Surrogate-model predictions

Crystal & Functional & Remark & Result \\
\hline
ScS (100)/MgSe$_2$ (110) interface & estimated r2SCAN+rVV10 & this method failed a lab check: work of separation & interface separation energy 1.6 J/m2 \\
Im-3m Cs(111) on Cmc21 MoP2(111) & estimated r2SCAN+rVV10 & - & interface separation energy 0.95 J/m2 \\
SrMoO$_4$ (112) (scheelite type) covered by Ta (110) & estimated r2SCAN+rVV10 & this method failed a lab check: a work of adhesion's change between two substrates & work of interfacial separation per unit area 1.9 J/m2 \\
Hf$_3$Si$_2$ (110)/ZnTe (110) interface & estimated r2SCAN+rVV10 & this method failed a lab check: work of separation & interface separation energy 2.11 J/m2 \\
Cu (110)/CuSe$_2$ (001) interface & estimated r2SCAN+rVV10 & - & interface separation energy 2.16 J/m2 \\
In (101)/Pt$_2$Ge$_3$ (001) interface & estimated r2SCAN+rVV10 & - & interface separation energy 1.64 J/m2 \\
CuInTe$_2$ (103)/CaSc$_2$O$_4$ (100) interface & estimated r2SCAN+rVV10 & - & interface separation energy 0.69 J/m2 \\
NbTe$_2$ (20$\bar{1}$)/BaO$_2$ (001) interface & estimated r2SCAN+rVV10 & this method failed a lab check: work of separation & interface separation energy 0.38 J/m2 \\
TbHg (100)/IrO$_2$ (110) interface & estimated r2SCAN+rVV10 & - & interface separation energy 5.76 J/m2 \\
LaRh (001)/FeAl$_3$Si$_2$ (001) interface & estimated r2SCAN+rVV10 & - & interface separation energy 3.23 J/m2 \\
HgCdO$_2$ (100)/DyCl$_3$ (001) interface & estimated r2SCAN+rVV10 & - & interface separation energy 0.33 J/m2 \\
Ti$_2$GaN (0001)/CoSi (100) interface & estimated r2SCAN+rVV10 & - & interface separation energy 4.64 J/m2 \\
TiSi (110)/Nb$_3$Sn (100) interface & estimated r2SCAN+rVV10 & - & interface separation energy 3.53 J/m2 \\
Be (10$\bar{1}$1)/V$_3$Sb (110) interface & estimated r2SCAN+rVV10 & - & interface separation energy 4.58 J/m2 \\
MnAl (001)/Hf$_2$Ge (211) interface & estimated r2SCAN+rVV10 & - & interface separation energy 3.57 J/m2 \\
Pd (100)/PdTe (10$\bar{1}$0) interface & estimated r2SCAN+rVV10 & - & interface separation energy 2.51 J/m2 \\
Fm-3m TaN(100) on P6/mmm YCo5(11-21) & estimated r2SCAN+rVV10 & - & interface separation energy 3.25 J/m2 \\
TaAs (001)/RuGa$_2$ (010) interface & estimated r2SCAN+rVV10 & this method failed a lab check: work of separation & interface separation energy 2.6 J/m2 \\
P63/mmc Dy(0001) on Fm-3m Ca(111) & estimated r2SCAN+rVV10 & - & interface separation energy 1.48 J/m2 \\
Fd-3m Bi2Ir2O7(110) on Fm-3m K2S(110) & estimated r2SCAN+rVV10 & this method failed a lab check: work of separation & interface separation energy 1.19 J/m2 \\
Rh (111)/HoMg (100) interface & estimated r2SCAN+rVV10 & - & interface separation energy 4.31 J/m2 \\
Rh (111)/MgF$_2$ (101) interface & estimated r2SCAN+rVV10 & this method failed a lab check: work of separation & interface separation energy 0.71 J/m2 \\
ZnF$_2$ (100)/Zr$_2$N$_2$S (0001) interface & estimated r2SCAN+rVV10 & - & interface separation energy 1.25 J/m2 \\
Rh (111)/BaS (100) interface & estimated r2SCAN+rVV10 & this method failed a lab check: work of separation & interface separation energy 1.38 J/m2 \\